Surrogate-model predictions

When the La-on-Ga substitution and Ti on the Ga sublattice side by side in beta-Ga2O3 is calculated with estimated HSE06, the pair binding energy for a Fermi level at the conduction band's bottom is 0.05 eV.

We ran ML-HSE06 on one S atom in place of a host C atom paired with one As atom in place of a host C atom at nearest-neighbour distance in 4H-SiC (P63mc) and found that its binding energy with pair and constituents neutral is -0.01 eV.

We ran surrogate HSE06 on the nearest-neighbour configuration of S at a site normally held by Ge and substitutional S on the Si site in zinc-blende SiGe (F-43m) (an ordered alloy) and found that its binding energy evaluated at the conduction band's bottom is 1.8 eV.

We ran estimated HSE06 on the Co_i defect next to Lu substituting for Zn in InGaZnO4 (P2/m) (an ordered alloy) and found that its charge-neutral pair binding energy is -0.29 eV.

We ran estimated HSE06 on interstitial Fe carrying total charge +1 in ZnTe (F-43m) (zinc-blende) and found that its migration barrier is 0.45 eV.

We ran ML-HSE06 on I at an O site paired with Si at a Zn site in wurtzite ZnO and found that its binding energy of the complex formed via I_O(+1) + Si_Zn(+2) + 2 e⁻ → I_O–Si_Zn(+1) is -0.98 eV.

When Lu substituting for Ge beside Bi in place of one Ge atom in diamond-cubic Ge is calculated with surrogate HSE06, the neutral complex dissociation energy is 1.24 eV.

When Se_O bound to a nearest-neighbour O vacancy with charge +2 in α-quartz SiO2 is calculated with ML-estimated r2SCAN, the diffusion barrier is 3.74 eV.

When a nearest-neighbor pair of Zr replacing a Sn atom and Te replacing an O atom in tetragonal rutile SnO2 is calculated with surrogate HSE06, the binding energy (positive if they attract) (Te_O(0) + Zr_Sn(0) → Te_O–Zr_Sn(0)) is 0.17 eV.

When a complex of interstitial H and a N interstitial in w-AlN is calculated with ML-HSE06 (remark: shallow levels aren't counted), the (0/-2) level measured from the valence band maximum is 4.27 eV.

We ran ML-HSE06 on Ca_i, q = +2 in HfZrO4 (ordered ferroelectric) and found that its energy barrier for diffusion (excluding formation) is 2.1 eV.

When the interstitial Co atom, q = +2 in La2O3 (hexagonal) is calculated with ML-predicted r2SCAN, the kinetic barrier to long-range diffusion is 1.06 eV.

When lanthanum substituting for zirconium next to manganese in place of one zirconium atom in monoclinic ZrO2 (P21/c) is calculated with ML-predicted HSE06 (remark: shallow levels aren't counted), the transition level above valence band (-2/-3) is 3.19 eV.

When As on Ga's site next to Zr on Ga's site in zinc-blende GaP is calculated with ML-estimated HSE06, the binding energy (Fermi level at mid-gap) is 0.3 eV.

When one La atom in place of a host Al atom and substitutional B on the Al site on neighbouring sites in corundum (Al2O3) is calculated with ML-HSE06, the stabilization energy of the pair in B_Al(0) + La_Al(0) → B_Al–La_Al(0) is 0.63 eV.

When Cl on N's site next to F on N's site in Si2N2O (Cmc21) is calculated with surrogate HSE06 (remark: shallow levels aren't counted), the transition level above valence band (0/-2) is 5.24 eV.

We ran estimated HSE06 on a complex of the S_O substitutional defect and Fe occupying one Hf site at nearest-neighbour separation in HfO2 (Pca21) (remark: shallow levels aren't counted) and found that its E(+6/+4) − E_VBM is 0.8 eV.

When interstitial Cu and the Ga_Mg substitutional defect on neighbouring sites in rock-salt MgO is calculated with ML-estimated HSE06, the binding energy of the complex formed via Ga_Mg(+1) + Cu_i(+2) → Ga_Mg–Cu_i(+3) is -0.74 eV.

We ran estimated HSE06 on interstitial Cl next to interstitial Ni in silicon and found that its neutral complex dissociation energy is 0.32 eV.

We ran estimated HSE06 on Cd substituting for Ge next to Mg at a Ge site in rutile GeO2 and found that its binding energy, neutral complex from neutral partners is 1.27 eV.

When Mo replacing an In atom paired with P substituting for O in bixbyite In2O3 (Ia-3) is calculated with estimated HSE06, the stabilization energy of the pair in Mo_In(+3) + P_O(+5) → Mo_In–P_O(+8) is -3.83 eV.

When the 1NN complex of the Ni_Y substitutional defect with the Mg_Y substitutional defect in bixbyite Y2O3 is calculated with estimated HSE06, the binding energy (positive if they attract) (Mg_Y(-1) + Ni_Y(-1) → Mg_Y–Ni_Y(-2)) is -0.02 eV.

We ran ML-estimated HSE06 on the Ni_Mo-Zn_Mo pair in 2H-MoS2 (P63/mmc) and found that its binding energy (positive if they attract) (Ni_Mo(0) + Zn_Mo(-1) → Ni_Mo–Zn_Mo(-1)) is 0.57 eV.

When interstitial Mn next to interstitial Mn in rhombohedral perovskite LaAlO3 is calculated with ML-estimated HSE06, the binding energy of the +1 complex is 0.89 eV.

We ran estimated r2SCAN on Br interstitial, q = +3 in zinc-blende AlAs and found that its diffusion barrier is 1.75 eV.

We ran ML-HSE06 on a complex of Ag on the Ga site and substitutional Ca on the Ga sublattice in wurtzite GaN (P63mc) and found that its binding energy of the neutral pair is 0.58 eV.

We ran ML-estimated r2SCAN on Mn in interstitial configuration, q = +1 in InP (F-43m) (zinc-blende) and found that its migration barrier is 0.68 eV.

We ran ML-predicted HSE06 on Si on Sr's site next to interstitial Ni in tetragonal SrTiO3 (I4/mcm) and found that its fixed-charge binding energy for Si_Sr(+2) + Ni_i(0) → Si_Sr–Ni_i(+2) is 0.85 eV.

When P substituting for F paired with Cu occupying one Ca site at nearest-neighbour distance in fluorite CaF2 is calculated with ML-estimated HSE06, the binding energy (positive if they attract) (Cu_Ca(-1) + P_F(0) → Cu_Ca–P_F(-1)) is 2.01 eV.

We ran estimated r2SCAN on O hopping via vacancies in NiSi2 (Fm-3m) (fluorite-type, on Si's site, paired with a vacancy of Si) and found that its migration barrier is 1.82 eV.

When Si on Zr's site next to Si on Zr's site in zircon-type ZrSiO4 is calculated with surrogate HSE06, the binding energy (positive if they attract) (between neutral defects) is 0.46 eV.

We ran ML-r2SCAN on interstitial vanadium diffusion in GaSb (triply positive) and found that its migration barrier is 1.13 eV.